Surrogate-model predictions for real and hypothetical materials (not calculations):

ML-r2SCAN gives the NiGa/Cd₂SeTe(110) interface an interface energy per unit area of 1.0 J m⁻².
ML-r2SCAN+D3 gives amorphous germanium-arsenic-tellurium-sulfur (8 at.% Ge, 10 at.% As, 34 at.% Te and 48 at.% S) (remark: a learned potential made the glass) a formation energy per atom (ΔEf) of 0.0 eV per atom.
ML-r2SCAN with HSE06 band edges gives a bromine-on-oxygen substitution in Mg₂Ti₃O₈ [#186] (remark: further charges may be stable) a trap level Et − Ev (+1/0) of 3.7 eV.
ML-r2SCAN predicts that K₃HfSi₂₇Ni₁₂ [#164] has a shear modulus μ of 36 GPa.
ML-r2SCAN predicts that the (10-10) surface of La2TaN3 [P63/mmc] has a WF of 2.3 eV.
ML-r2SCAN gives TaZr₃ [#59] a plasma energy ħω_p of 3.9 eV.
ML-r2SCAN+rVV10 predicts that a stack of two Nb₂LiS₄ monolayers (remark: this method failed a lab check) has an interlayer separation energy of 0.39 J m⁻².
ML-HSE06 predicts that Al₇Ti₈SbO₂₈ [#1] has an estimated energy gap of 3.6 eV.
ML-r2SCAN+rVV10 predicts that amorphous Hf-La-Si-O (cation ratio Hf:La:Si = 51:26:23) (remark: a learned potential made the glass) has a ρ of 7.0 g/cm³.
ML-r2SCAN with HSE06's shift predicts that amorphous silver-selenium-sulfur (48 at.% Ag, 9 at.% Se and 43 at.% S) (remark: a learned potential made the glass; this method failed a lab check) has an estimated Tauc gap of 1.2 eV.
ML-r2SCAN+U predicts that a neutral vacancy on the oxygen sublattice in TiO₂ [#154] (at the O-rich extreme) has an energy of formation of 5.8 eV.
ML-HSE06 gives MgPt3Si2 [C2/m] an estimated energy gap of 0.0 eV.